barium gallium mercury selenide (BaGa$_2$Hg$_4$Se$_7$) (C2) was studied in ML-r2SCAN+rVV10, quasi-harmonic to first order, where its average linear CTE at 300 K (r2SCAN) equals 12.5 ppm/°C. the In(101)/BiOCl monolayer contact was studied in ML-r2SCAN+rVV10, where its work of separation without relaxation equals 0.29 J/m². O vacancy in K3NaGa4O8 (P21) (in the growth that favours it most) was studied in ML-r2SCAN with HSE06 band edges (remark: further charges may be stable), where its defect formation energy at mid-gap equals 0.31 eV. Within ML-r2SCAN+rVV10, rubidium gold thallium antimonide (Rb$_3$Au$_2$TlSb$_2$) (Pm) is found to have a compression modulus of 19.9 GPa. the In$_x$Al$_{1-x}$As (x = 0.6875)/InSb interface on a (001) InAs$_{0.5}$Sb$_{0.5}$ substrate was studied in ML-HSE06+SOC (remark: this method failed a lab check), where its VBO (In$_{0.6875}$Al$_{0.3125}$As − InSb) equals -0.59 eV. the β-Al$_{0.75}$In$_{0.5}$Ga$_{0.75}$O$_3$/β-Al$_{1.25}$In$_{0.25}$Ga$_{0.5}$O$_3$ interface on a (010) β-Al$_{0.25}$In$_{0.5}$Ga$_{1.25}$O$_3$ substrate was studied in an ML model of a dielectric-dependent hybrid+SOC (remark: this method failed a lab check), where its CBO (β-Al$_{1.25}$In$_{0.25}$Ga$_{0.5}$O$_3$ − β-Al$_{0.75}$In$_{0.5}$Ga$_{0.75}$O$_3$) equals 0.64 eV. Within ML-r2SCAN+U, silver nickel fluoride (AgNiF$_4$) (P2$_1$/c) (remark: without LO-TO splitting) is found to have a highest phonon wavenumber at q = 0 (without LO–TO splitting) of 495 1/cm. Within ML-r2SCAN+rVV10, cesium lanthanum uranium sulfide (Cs$_2$LaUS$_4$) (P2/m) is found to have a plasma energy of 0.75 eV. non-crystalline Ge$_{32}$Si$_3$Te$_{65}$ was studied in ML-r2SCAN+rVV10 (remark: a learned potential made the glass), where its ρ equals 5.31 g/cc. Within ML-r2SCAN, the Nb$_3$Lu/SiO$_2$ interface (remark: a learned potential made the glass) is found to have an ideal work of separation with unrelaxed surfaces of 2.76 J/m². Within ML-r2SCAN, ScPd6GeAs3 (P-3m1) is found to have a predicted bandgap energy of 0.00 eV. Within ML-HSE06, V on Ge's site in BaGe2O2N2 (Pbcn) (remark: further charges may be stable) is found to have a (+/0) thermodynamic transition level above the valence band edge of 2.30 eV. As on S's site in Sb2S3 (Pnma) (in the growth that favours it most) was studied in ML-r2SCAN+rVV10 with HSE06 band edges (remark: further charges may be stable), where its defect formation energy at mid-gap equals 0.63 eV. Ag(001) on Cu2O(111) (cuprite structure) was studied in ML-r2SCAN+rVV10 with HSE06 band edges, where its electron Schottky barrier equals 0.94 eV. Be in Ta at 550 K was studied in ML-r2SCAN, where its ΔG$_{seg}$ at grain boundaries equals -1.79 eV. Within an ML model of a dielectric-dependent hybrid+SOC, the SrHfO$_3$/LaScO$_3$ interface on a (001) SrTiO$_3$ substrate (remark: this method failed a lab check) is found to have a CBO (LaScO$_3$ − SrHfO$_3$) of 0.39 eV. The (114) surface of Ba2ScOs3Ir3Be6 (Cmme) was studied in ML-r2SCAN, where its surface energy γ equals 1.01 J/m². hafnium niobium carbide (HfNb$_3$C$_4$) (R-3m) was studied in ML-r2SCAN, where its average linear thermal expansivity at T = 300 K equals 6.3 ppm/°C. Within ML-HSE06+SOC, the In$_{0.1875}$Al$_{0.125}$Ga$_{0.6875}$As/Zn$_{0.125}$Mg$_{0.875}$S$_{0.375}$Se$_{0.625}$ interface on a (001) GaAs substrate (remark: this method failed a lab check) is found to have a CBO (Zn$_{0.125}$Mg$_{0.875}$S$_{0.375}$Se$_{0.625}$ − In$_{0.1875}$Al$_{0.125}$Ga$_{0.6875}$As) of 0.39 eV. non-crystalline Si$_{54}$H$_{46}$ (at.%, density 2.019 g/cm³) was studied in ML-r2SCAN (remark: a learned potential made the glass), where its static dielectric constant ε$_0$ equals 10.7. Within ML-r2SCAN, BaCaSb$_3$NbSi$_8$O$_{28}$ (P1) is found to have an ion-clamped dielectric constant (r²SCAN) of 2.87. RaMgPdCl$_2$F$_5$ (P2$_1$) was studied in ML-r2SCAN+rVV10, where its m$_h$ equals 6.6 mₑ. Within ML-r2SCAN+rVV10 with HSE06 band edges, the V(110)/ZrS$_3$ monolayer contact (remark: this method failed a lab check) is found to have an electron Schottky barrier of 0.01 eV. Within ML-r2SCAN, InF3 (Cmcm) is found to have an E$_f$ of -2.78 eV/atom.